Estimates, from a fitted model

For each compound: ML-estimated mean atomic volume [Å^3]; ML-estimated linear thermal expansion coefficient [10⁻⁶/K]
Yb3MgO is 23.5, 17
TbCeI4 is 37.2, 23
HoAuSb is 23.6, 13
NbMn₅ is 13.31, 15
Sc4EuSiNO8 is 12.03, 7.3
GaGeF₆ [R3̄] is 12.57, 22
MnMoS₄ is 20.8, 12
EuCdPb₀.₈₅Sn₀.₁₅ is 28.9, 20